Rough figures, taken from calculations and perturbed at random

α-Al2O3, F(O)–V(Al) / approximate HSE06 / (2−/−) thermodynamic transition level above the valence band edge: 1.66 eV
m-HfO2, C(O)–Ta(Hf) / approximate HSE06 / (3+/4+) thermodynamic transition level above the valence band edge: 2.46 eV
baddeleyite (ZrO2), N(O)–F(i) / approximate HSE06 (remark: N_O–F_i(0) can rearrange into a lower defect; N_O–F_i can rearrange into a lower defect) / (2−/0) thermodynamic transition level above the valence band edge: 2.24 eV
α-GaN, In(Ga)–V(N) / approximate HSE06 (remark: at or just beyond a band edge in HSE06) / (−/0) thermodynamic transition level above the valence band edge: 2.76 eV
4H-SiC, B at the C position complexed with vanadium at the Si position / approximate HSE06 / (2−/−) thermodynamic transition level above the valence band edge: 3.28 eV
diamond cubic Si [Fd-3m, no. 227], In(Si)–Sn(Si) / approximate HSE06 (remark: at or just beyond a band edge in HSE06) / (0/+) thermodynamic transition level above the valence band edge: -0.14 eV
ZrSiO4 [I41/amd, no. 141], La(Zr)–Y(Zr) / approximate HSE06 (remark: a lower state of La_Zr–Y_Zr(+1) may be missing) / (0/+) thermodynamic transition level above the valence band edge: 0.37 eV
beta-Ga2O3 [C2/m], Ge on Ga's site next to interstitial O / approximate HSE06 / (+/2+) thermodynamic transition level above the valence band edge: 0.71 eV